Surrogate-model predictions

## sapphire (aluminum oxide), substitutional Li on the Al site neighboring substitutional Zn on the Al site (Li_{Al}–Zn_{Al})
ML-HSE results
binding energy (positive if they attract) (between neutral defects): 0.54 eV

## monoclinic zirconium dioxide (P21/c, No. 14), substitutional B on the Zr site neighboring substitutional Sn on the Zr site (B_{Zr}–Sn_{Zr})
ML-predicted HSE results
binding energy (positive if they attract) (between neutral defects): 0.28 eV

## calcium fluoride (CaF2) (Fm-3m, No. 225), Te_{i} migration, fluorite-type, net charge 0
estimated r²SCAN results
migration barrier: 0.74 eV

## hafnium silicate (HfSiO4) (I41/amd, No. 141), substitutional Lu on the Hf site neighboring the Ni interstitial (Lu_{Hf}–Ni_{i})
surrogate HSE results
remark: shallow levels aren't counted
transition level above valence band (+2/+1): 1.28 eV

## ZrSiO4 (I41/amd), Ta migration by the interstitial mechanism, zircon-type, charge +5
ML-predicted HSE results
migration barrier: 1.11 eV

## CuAu-I ordered In0.5Ga0.5As, substitutional Al on the Ga site neighboring substitutional Na on the Ga site (Al_{Ga}–Na_{Ga}), ordered alloy structure
ML-HSE results
remark: shallow levels aren't counted
transition level below conduction band (0/-1): 0.52 eV

## wurtzite AlN (P63mc), As on N's site next to interstitial Co
ML-estimated HSE results
binding energy (positive if they attract) (As_N(0) + Co_i(-1) → As_N–Co_i(-1)): 0.68 eV

## hexagonal gallium nitride, substitutional Ag on the Ga site neighboring substitutional Ca on the Ga site (Ag_{Ga}–Ca_{Ga})
estimated HSE results
remark: shallow levels aren't counted
transition level below conduction band (-1/-2): 1.82 eV

## zinc-blende SiGe (F-43m), Ag on Si's site next to B on Ge's site, an ordered alloy
ML-estimated HSE results
remark: shallow levels aren't counted
transition level above valence band (0/-1): 0.32 eV

## beta-gallium(III) oxide (C2/m, No. 12), substitutional C on the O site neighboring the F interstitial (C_{O}–F_{i})
ML-estimated HSE results
binding energy (positive if they attract) (between neutral defects): 2.06 eV

## GeO2 (P42/mnm), vanadium migration by the interstitial mechanism, rutile, charge +2
ML-r²SCAN results
migration barrier: 1.15 eV

## Sc2O3 (Ia-3), Mn migration by the interstitial mechanism, bixbyite, charge +3
estimated HSE results
migration barrier: 1.4 eV

## α-quartz SiO2 (P3221), Nb on Si's site next to Si on O's site
ML-predicted HSE results
binding energy (positive if they attract) (between neutral defects): 2.42 eV

## 4H-silicon carbide, substitutional F on the Si site neighboring the Mn interstitial (F_{Si}–Mn_{i})
ML-predicted HSE results
remark: shallow levels aren't counted
transition level below conduction band (+1/0): 1.79 eV

## h-BN (P63/mmc), Cu on B's site next to interstitial Li
ML-estimated HSE results
remark: shallow levels aren't counted
transition level above valence band (+1/0): 0.43 eV

## magnesium oxide (MgO) (Fm-3m, No. 225), He_{i} migration, rock-salt, doubly positive
surrogate HSE results
migration barrier: 1.2 eV

## diamond-cubic Ge (Fd-3m), Te on Ge's site next to interstitial vanadium (V, which isn't a vacancy)
ML-HSE results
binding energy (positive if they attract) (Te_Ge(+2) + vanadium_i(0) + e⁻ → Te_Ge–vanadium_i(+1)): 0.64 eV

## hafnia (HfO2) (P21/c, No. 14), vacancy-mediated Fe diffusion on the Hf sublattice, monoclinic, net charge 0
estimated HSE results
migration barrier: 3.25 eV

## beta-silicon nitride, substitutional Zr on the Si site neighboring the O interstitial (Zr_{Si}–O_{i})
surrogate HSE results
binding energy (positive if they attract) (between neutral defects): 0.95 eV

## ordered Hf0.5Zr0.5O2 (Pc, No. 7), substitutional As on the Hf site neighboring substitutional Ga on the Zr site (As_{Hf}–Ga_{Zr}), ordered alloy structure
ML-predicted HSE results
binding energy (positive if they attract) (Fermi level at the conduction band's bottom): -0.46 eV

## diamond cubic silicon (Fd-3m, No. 227), C interstitial neighboring the Na interstitial (C_{i}–Na_{i})
surrogate HSE results
remark: shallow levels aren't counted
transition level above valence band (+1/0): 0.59 eV

## cubic aluminum arsenide, substitutional S on the As site neighboring the Mn interstitial (S_{As}–Mn_{i})
surrogate HSE results
remark: shallow levels aren't counted
transition level above valence band (+1/0): 1.85 eV

## ceria (CeO2) (Fm-3m), Al on Ce's site next to Ba on Ce's site
ML-HSE results
remark: shallow levels aren't counted
transition level below conduction band (-2/-3): 2.04 eV

## zinc blende gallium arsenide, substitutional Y on the Ga site neighboring a Ga monovacancy (Y_{Ga}–V_{Ga})
ML-HSE results
remark: shallow levels aren't counted
transition level above valence band (-1/-2): 0.53 eV